These calculated values have been blurred a little, so none is exact

Within approximate HSE06, Cu_i diffusion in rutile GeO2 (1+ charge state) is found to have a migration energy barrier along the [0 0 1] direction of 0.41 eV.